Neural-network predictions for materials that may not exist:

monoclinic SnIn₂Au₆ (C2/m, monoclinic) by ML-DFT (r2SCAN) => estimated band gap with spin-orbit coupling 0.0 eV
Si₂₇.₈B₁₁.₄O₃₇.₁N₂₃.₇ glass by ML-r2SCAN+rVV10 (remark: a learned potential made the glass) => mean coordination of the cations 3.7
orthorhombic PdFe₂O₄ (Imma, orthorhombic) by ML-DFT (r2SCAN) => vibrational free energy (100 K) 63 meV/atom
orthorhombic Ir₈Ga₁₄Al₃Sc₂ (Amm2, orthorhombic) by ML-DFT (r2SCAN) => permittivity at 633 nm (ε1) 5
orthorhombic Sn₃Ti₄Ca₉Ba₄ (Cmmm, orthorhombic) by ML-DFT (r2SCAN) => states at Fermi level 0.47 per eV per atom
orthorhombic Pt₃Sc₂S₅ (Cmc2₁, orthorhombic) by ML-DFT (r2SCAN) => reflectance (650 nm) 40 %
orthorhombic AgLaBaTeSe₂ (Amm2, orthorhombic) by ML-r2SCAN+SOC => conduction spin splitting coefficient α 0.089 eV Å
rhombohedral Zr₂SbAs (R3m, rhombohedral) by ML-DFT (r2SCAN) => mean interband ε2 from 800 to 2500 nm 37